# Output of a DFT surrogate for real and hypothetical materials

Ge$_6$SiO$_8$ (space group P6$_3$mc, no. 186), (11-20) slab, from the bulk band edges / ML-HSE06 / ionization potential: 6.03 eV
AgInO(SeO$_4$) (space group C2/c, no. 15), (13-3) slab, from the bulk band edges / ML-r2SCAN / ionization potential: 6.67 eV
CaO2 (space group Pa-3), (100) surface, from the bulk band edges / ML-HSE06 / ionization potential: 5.75 eV
RbO$_3$ (space group P2$_1$/c, no. 14), (010) slab, from the bulk band edges / ML-r2SCAN / ionization potential: 5.27 eV
Dy$_2$MoO$_5$ (space group Pnma, no. 62), (001) slab, from the bulk band edges / ML-r2SCAN (remark: 4f levels left out) / ionization potential: 4.69 eV
Tl$_2$PbAs$_2$Se$_6$ (space group P-3, no. 147), (10-10) slab, from the bulk band edges / ML-r2SCAN+rVV10 / ionization potential: 5.07 eV
UO2Br (space group Cmcm), (010) surface, from the bulk band edges / ML-r2SCAN+rVV10 / ionization potential: 6.69 eV
Rb$_3$KP$_2$O$_7$ (space group C222$_1$, no. 20), (131) slab, from the bulk band edges / ML-HSE06 / ionization potential: 5.97 eV
Cs$_2$BiPuO$_6$ (space group Fm-3m, no. 225), (221) slab, from the bulk band edges / ML-r2SCAN+U / ionization potential: 4.90 eV
BaSrNiWO6 (space group P4/nmm), (001) surface, from the bulk band edges / ML-r2SCAN / ionization potential: 4.04 eV
SrGd$_2$O$_4$ (space group Fd-3m, no. 227), (110) slab, from the bulk band edges / ML-r2SCAN / ionization potential: 4.10 eV
Bi$_2$O$_2$Te (space group C2/c, no. 15), (11-1) slab, from the bulk band edges / ML-r2SCAN+rVV10 / ionization potential: 4.56 eV
RbAsClF$_3$ (space group P-1, no. 2), (010) slab, from the bulk band edges / ML-HSE06 / ionization potential: 7.31 eV
ordered In$_{0.5}$Al$_{0.5}$N (space group I-42d, no. 122), (110) slab, from the bulk band edges / ML-r2SCAN / ionization potential: 5.82 eV
BaB$_5$O$_7$N (space group P2$_1$, no. 4), (10-1) slab, from the bulk band edges / ML-r2SCAN / ionization potential: 6.64 eV
Li2CuNbS4 (space group I-4), (211) surface, from the bulk band edges / ML-r2SCAN+rVV10 / ionization potential: 5.92 eV
Mg$_3$V$_5$O$_8$ (space group R-3m, no. 166), (10-14) slab, from the bulk band edges / ML-HSE06 / ionization potential: 2.67 eV
Ba2WO3F4 (space group Cc), (010) surface, from the bulk band edges / ML-r2SCAN / ionization potential: 7.53 eV
TlNdTe2 (space group R-3m), (0001) surface, from the bulk band edges / ML-HSE06 (remark: 4f levels left out) / ionization potential: 3.61 eV
Hf3N4 (space group C2/m), (20-1) surface, from the bulk band edges / ML-r2SCAN / ionization potential: 5.70 eV
MgSc$_2$HfS$_6$ (space group R3, no. 146), (3-1-21) slab, from the bulk band edges / ML-HSE06 / ionization potential: 6.85 eV
BeZn$_3$CdPo$_4$Te (space group P-1, no. 2), (100) slab, from the bulk band edges / ML-r2SCAN / ionization potential: 4.99 eV
Fe$_2$Te$_2$O$_7$ (space group Fd-3m, no. 227), (110) slab, from the bulk band edges / ML-r2SCAN / ionization potential: 5.51 eV
Ga$_4$NbO$_8$ (space group C2/m, no. 12), (010) slab, from the bulk band edges / ML-r2SCAN / ionization potential: 4.32 eV
NaMg6InO8 (space group Fm-3m), (311) surface, from the bulk band edges / ML-r2SCAN / ionization potential: 5.38 eV
HgGa4As4S (space group Cm), (010) surface, from the bulk band edges / ML-r2SCAN+rVV10 / ionization potential: 5.19 eV
Nb6IrI13OF3(100) (space group P-1), from the bulk band edges / ML-r2SCAN+rVV10 / ionization potential: 5.41 eV
InVO4 (space group I41/a), (101) surface, from the bulk band edges / ML-HSE06 / ionization potential: 8.06 eV
Li$_3$NpO$_4$ (space group I4/mmm, no. 139), (102) slab, from the bulk band edges / ML-HSE06 / ionization potential: 5.36 eV
Na$_3$P (space group Pmmn, no. 59), (010) slab, from the bulk band edges / ML-HSE06 / ionization potential: 2.85 eV
La$_2$Cu$_2$O$_5$ (space group Cc, no. 9), (010) slab, from the bulk band edges / ML-HSE06 / ionization potential: 5.63 eV
Ca3InAs3 (space group Pnma), (101) surface, from the bulk band edges / ML-r2SCAN / ionization potential: 3.11 eV